This document contains no calculations or measurements, only machine-learned estimates of what each named method would give. Some random noise has been added.

Entry for RhO2 on Si(110) with the Mn_i defect at the interface (remark: an idealized interface): estimated r2SCAN bulk-to-interface transfer energy (dopant energy at the best interface site minus that in the semiconductor) = -0.6 eV.
For the Ga-on-Ge substitution located at the Ge(111)/Yb3Ge5 boundary (remark: an idealized interface), we find the estimated r2SCAN interfacial segregation energy (energy at the preferred interface site, taking the semiconductor interior as zero) to be 0.0 eV.
With the estimated r2SCAN functional, the segregation energy for the Be_Si substitutional defect in the interfacial region of Ru2Si/SiGe(110) (remark: an idealized interface) works out to -1.5 eV.
In the estimated r2SCAN description of the Sb_Si substitutional defect at an interface site in the YSi (CrB type)/SiGe(110) stack (remark: an idealized interface), the minimum segregation energy (interface minus semiconductor interior, at the most favourable site) is -0.7 eV.
For MgPd (relaxed from COD 1538006) on Si(111) with substitutional C on the Si site at the interface (remark: an idealized interface), the interfacial segregation energy (energy at the preferred interface site, taking the semiconductor interior as zero) expected from estimated r2SCAN is -0.54 eV.
